These notes report only estimates from a machine-learned model of what the named methods would give, not calculations or measurements. Some random noise has been added.

We report the ML-predicted HSE06 binding energy (energy released when two neutral defects form a neutral pair) for S substituting for O adjacent to an extra Ta atom between lattice sites in polar orthorhombic HfO2 as about 1.1 eV.
ML-predicted r2SCAN+rVV10 puts the relaxed work of adhesion for ZrO2(210) (polar orthorhombic hafnia structure) covered first with 10.3 atoms of H per square nanometre and then with Na(110) (remark: this method failed a lab check: a work of adhesion's change between two substrates) at 1.0 J/m².
The work of separation for the Ag(001)/GeO2(100) (rutile structure) junction incorporating 2.6 atoms of C per square nanometre (remark: this method failed a lab check: a work of adhesion's change between two substrates), according to ML-predicted r2SCAN+rVV10, is about 0.3 J/m².
For the relaxed film-substrate work of separation for an interface holding H at 0.86 monolayer coverage between Sb(0001) and S-ended 211 MAX-type Ti2SC(0001) (remark: this method has passed no lab check, and failed one on pairs that react), the ML-predicted r2SCAN+rVV10 value is 0.22 J/m2.
Going by ML-predicted r2SCAN, the segregation energy for an interface between Sc3Si5 and SiGe(110) containing an interstitial Zr atom (remark: an idealized interface) should be -2.19 eV.
